Estimated by a model fitted to DFT

formula & functional & remark & work of separation [J/m²] \\
\hline
α-Al(100) deposited on trigonal Ta2C(01-11) & estimated r2SCAN+rVV10 & - & 3.15 \\
La(001) coating on MoSi2(110) & estimated r2SCAN+rVV10 & this method has passed no lab check, and failed one on pairs that react & 2.58 \\
Au(001) on AlPO4(10−12) (berlinite structure) & estimated r2SCAN+rVV10 & this method failed a lab check: a work of adhesion's change between two substrates & 0.39 \\
tetragonal NbAs(001) deposited on cubic SiC2N4(100) & estimated r2SCAN+rVV10 & this method failed a lab check: work of separation & 2.67 \\
face-centered cubic Ag(111) deposited on tetragonal Ag2BaGeS4(110) & estimated r2SCAN+rVV10 & this method failed a lab check: work of separation & 1.04 \\
rhombohedral CaGa2As2(10-14) deposited on tetragonal BaTiO3(100) & estimated r2SCAN+rVV10 & - & 1.21 \\
Fd-3m MgCu2(110) on F-43m CdS(110) & estimated r2SCAN+rVV10 & this method failed a lab check: work of separation & 1.47 \\
hexagonal close-packed Os(0001) deposited on L12 TmIn3(110) & estimated r2SCAN+rVV10 & - & 3.07 \\
half-Heusler LiAlSi(100) deposited on cubic SrS(100) & estimated r2SCAN+rVV10 & - & 1.29 \\
tetragonal Zr3Te(100) deposited on orthorhombic Sr3Sn2O7(100) & estimated r2SCAN+rVV10 & this method failed a lab check: work of separation & 1.82 \\
bcc Cr(100) deposited on hexagonal BaAgP(10-12) & estimated r2SCAN+rVV10 & this method failed a lab check: work of separation & 1.55 \\
cubic KMnF3(111) deposited on tetragonal AgAlSe2(103) & estimated r2SCAN+rVV10 & - & 1.16 \\
P63/mmc Pm(0001) on Fddd TiSi2(001) & estimated r2SCAN+rVV10 & - & 2.87 \\
Pm-3m CoAl(110) on I-42m Cu2CdSiTe4(110) & estimated r2SCAN+rVV10 & this method failed a lab check: work of separation & 1.36 \\
orthorhombic HfSi2(010) deposited on cubic Cs2SnCl6(100) & estimated r2SCAN+rVV10 & this method failed a lab check: work of separation & 0.23 \\
hexagonal Pt2B(0001) deposited on eulytine-type Bi4Ge3O12(100) & estimated r2SCAN+rVV10 & this method failed a lab check: work of separation & 1.15 \\